Calculated results with some random noise added

Q: What does approximate HSE06 give for manganese on the gallium site next to a vacant nitrogen site in wurtzite GaN?
A: The binding energy (attraction positive) for Mn_Ga(-1) + v_N(+1) → Mn_Ga–v_N(0) is 1.41 eV.